Estimates, from a fitted model

Table. ML-estimated elastic constant C44 [GPa].
Mg0.96Zn0.04F2 (P42/mnm) 57
NiH2 78
NiNb2Sr3O9 (Pm-3m) 80
LuNi2B2N 71
ZnCsF3 22.3
Co0.0148Zn0.7252Fe0.18Mg0.08Al2O4 141
InB8P2F21 5.5
Ce3CsBr10 8.9
PdO1.17S0.78 13.2
SrH3Br5 7.5
Au2Ta 54
Co3MnSc6O14 84
BiLiRb2F6 18.9
Ir4Fe0.06Os0.94 257
Co54Al23Mn23 137
Bi0.75Se0.25 (R-3m) 26.6
Cu2YB2C 56
Ta0.65Fe2.35 (P63/mmc) 90
Pt54Al23V23 103
Mg0.76Ti0.24 (P6/mmm) 36.8
Co2La 29.6
Ni0.09Mo0.91 97
Pt0.44Au0.56 46.9
NbTiP 126